Rough figures, taken from calculations and perturbed at random

When Ru<sub>i</sub> diffusion in boron nitride [F-43m, #216] (zinc-blende, 1+ charge state, unpaired electrons: 1) is calculated with approximate DFT-r2SCAN, the 3D migration energy barrier E<sub>m</sub> is 2.15 eV.
When H<sub>i</sub> diffusion in hafnium oxide [Pca2<sub>1</sub>, #29] (polar orthorhombic, 1+ charge state) is calculated with approximate DFT-r2SCAN, the migration barrier height along [0 0 1] is 1.21 eV.